Estimated by a model fitted to DFT

ML-r2SCAN+rVV10 predicts that cubic Ir(110) deposited on face-centered cubic Au(111) has a work of separation of 3.25 J m⁻².

ML-r2SCAN+rVV10 predicts that tetragonal Zr₉S₂(001) deposited on A15 W(100) has a work of separation of 4.91 J m⁻².

ML-r2SCAN+rVV10 gives CsCl-type ErMg(100) deposited on ilmenite-type CaSnO₃(101̄4) (remark: this method failed a lab check: work of separation) a work of separation of 3.1 J m⁻².

ML-r2SCAN+rVV10 gives cubic Ir(110) deposited on tetragonal ZnGeAs₂(110) (remark: this method failed a lab check: work of separation) a work of separation of 3.69 J m⁻².